# Output of a DFT surrogate (not calculations)

ML-r2SCAN+rVV10 with HSE06 band edges run on tetragonal Ba2SnO4(001)/cubic SrO(100) interface finished: valence offset (film less substrate) = -0.3 eV